Approximate values from a learned model for materials that may not exist (not first-principles results).

When a-Si0.65Ge0.26Al0.09O1.955 is calculated with ML-r2SCAN+rVV10 (remark: a learned potential made the glass), the E-modulus is 62 GPa.
When a-H-B (45 at.% B, balance H, 1.771 g/cm3) is calculated with ML-r2SCAN+rVV10 (remark: a learned potential made the glass), the E-modulus is 128 GPa.
When a-Sb0.46C0.48H0.06 (2.327 g/cm3) is calculated with ML-r2SCAN+rVV10 (remark: a learned potential made the glass), the E-modulus is 80 GPa.
When a-Ga0.13As0.32P0.55 is calculated with ML-r2SCAN+rVV10 (remark: a learned potential made the glass), the E-modulus is 49.0 GPa.
When amorphous Nb6Te3Se91 is calculated with ML-r2SCAN+rVV10 (remark: a learned potential made the glass), the E-modulus is 13.2 GPa.
When amorphous Si67Al16Ni12B5 oxide is calculated with ML-r2SCAN+rVV10 (remark: a learned potential made the glass), the E-modulus is 69 GPa.
We ran ML-r2SCAN+rVV10 on amorphous Ge58Si19Ta19Bi4 oxide (remark: a learned potential made the glass) and found that its E-modulus is 56 GPa.
When a-Ti0.64Ga0.11Ge0.14Se0.11 is calculated with ML-r2SCAN+rVV10 (remark: a learned potential made the glass), the E-modulus is 119 GPa.
When a-Fe0.54Co0.05Si0.09B0.32 is calculated with ML-DFT-r2SCAN (remark: a learned potential made the glass; the modulus is about 15% above a fully relaxed glass's), the E-modulus is 211 GPa.
When amorphous Au49Si35La16 oxynitride with 50% N is calculated with ML-r2SCAN+rVV10 (remark: a learned potential made the glass), the E-modulus is 86 GPa.
When a-Bi0.55C0.37N0.08 (2.501 g/cm3) is calculated with ML-r2SCAN+rVV10 (remark: a learned potential made the glass), the E-modulus is 66 GPa.
We ran ML-DFT-r2SCAN on amorphous Ta40Cu25Hf20Ti15 (remark: a learned potential made the glass; the modulus is about 15% above a fully relaxed glass's) and found that its E-modulus is 105 GPa.